Surrogate-model predictions for real and hypothetical materials (not first-principles results).

Mo2O3(TaO4)2 (P2_1/m) by ML-DFT-HSE06 -> predicted energy gap 3.2 eV
LuAu2CrS4 (C2/c) by ML-DFT-HSE06 -> predicted energy gap 1.7 eV
NaSc2Mn3SbO12 (I-4m2) by ML-DFT-HSE06 -> predicted energy gap 2.4 eV
ordered K0.5Na0.5SbO2 (C2) by ML-DFT-HSE06 -> predicted energy gap 2.9 eV